tetragonal aluminum manganese germanide (Al2Mn2Ge) in P4/mbm, no. 127 | ML-r²SCAN | plasma frequency: 3.50 eV
orthorhombic intermetallic Li4NiCu3 in Pmm2, no. 25 | ML-r²SCAN | plasma frequency: 5.38 eV
Mn12Nb4SiTe3As4C8 in P4mm | ML-r²SCAN | plasma frequency: 1.92 eV
hexagonal intermetallic BiNiIrGa in P-6m2, no. 187 | ML-r²SCAN | plasma frequency: 5.32 eV
orthorhombic praseodymium zirconium molybdenum nitride (PrZr6MoN7) in Pnma, no. 62 | ML-r²SCAN | plasma frequency: 2.96 eV
orthorhombic intermetallic Ti5Rh6Al in Immm, no. 71 | ML-r²SCAN | plasma frequency: 3.13 eV
orthorhombic palladium rhodium telluride (PdRhTe3) in Cmc2_1, no. 36 | ML-r²SCAN | plasma frequency: 3.17 eV
monoclinic intermetallic La2Ni5In5 in C2/m, no. 12 | ML-r²SCAN | plasma energy in r2SCAN: 3.22 eV
orthorhombic intermetallic Ba2MgAgZn2 in Ibam, no. 72 | ML-r²SCAN | plasma frequency: 2.82 eV
tetragonal BiFe5Ga3Hf4Rh in P4/mmm, no. 123 | ML-r²SCAN | plasma frequency: 2.59 eV
monoclinic intermetallic Ru3CoRh4 in C2/m, no. 12 | ML-r²SCAN | plasma frequency: 5.10 eV
hexagonal NbRu4Te3Y2Zr4 in P6_3/mmc, no. 194 | ML-r²SCAN | plasma frequency: 2.53 eV
tetragonal intermetallic WPt5Zn4 in P4/mmm, no. 123 | ML-r²SCAN | plasma frequency: 5.94 eV
Hf4Co7Si6 in Im-3m | ML-r²SCAN | plasma frequency: 1.61 eV
hexagonal intermetallic Sc6RuZn2 in P-62m, no. 189 | ML-r²SCAN | plasma frequency: 2.31 eV
trigonal aluminum vanadium gallium phosphide (Al27V6Ga2P4) in P3m1, no. 156 | ML-r²SCAN | plasma frequency: 2.37 eV
RhSb2 in P21/m | ML-r2SCAN+rVV10 | plasma frequency: 2.06 eV
Hf2Ti4C3P3 in P63mc | ML-r²SCAN | plasma frequency: 2.90 eV
orthorhombic intermetallic Sc3AlFe8Rh12 in Cmmm, no. 65 | ML-r²SCAN | plasma frequency: 3.51 eV
CrPd2Ag in P4/mmm | ML-r²SCAN | plasma frequency: 4.47 eV
YTa2Sn4 in I4/mmm | ML-r²SCAN | plasma frequency: 3.26 eV
orthorhombic B8Ir7NbTi21 in Cmcm, no. 63 | ML-r²SCAN | plasma frequency: 2.00 eV
Y3Mn3VSi3Rh in R32 | ML-r²SCAN | plasma frequency: 1.70 eV
Y2Co3IrSb4 in P-4m2 | ML-r²SCAN | plasma frequency: 3.13 eV
Ga15IrAu3Se5 in P-1 | ML-r²SCAN | plasma frequency: 2.79 eV
tetragonal Ga12GeMg3 in P4/mmm, no. 123 | ML-r²SCAN | plasma frequency: 8.80 eV
triclinic Ag3Cu3Ir4NbZn2 in P1, no. 1 | ML-r²SCAN | plasma frequency: 3.56 eV
ZnGeAsP in R3m | ML-r²SCAN | plasma frequency: 0.89 eV
orthorhombic yttrium gallium telluride (Y7Ga2Te2) in Imm2, no. 44 | ML-r2SCAN+rVV10 | plasma frequency: 1.59 eV
orthorhombic intermetallic W12Zn3Al in Pmmm, no. 47 | ML-r²SCAN | plasma frequency: 3.92 eV
tetragonal intermetallic Eu2AgPt9 in P4/mmm, no. 123 | ML-r²SCAN | plasma frequency: 3.46 eV
tetragonal intermetallic HoSc3Pd4 in P4/mmm, no. 123 | ML-r²SCAN | plasma frequency: 5.96 eV